Estimated by a model fitted to DFT

At the surrogate HSE06 level, an O_i-La_Hf pair in m-HfO2 (remark: shallow levels aren't counted) shows an ε(+1/+2) − E_v of 0.45 eV.
According to surrogate HSE06, O on C's site next to interstitial Be in 4H-SiC (P63mc) has an E_b (energy released on pairing) for neutral defects of 1.34 eV.
At the ML-estimated HSE06 level, a Ga_Al-Cu_Al pair in sapphire (Al2O3) shows an E_b (energy released on pairing) for Fermi energy at the valence band edge of -0.24 eV.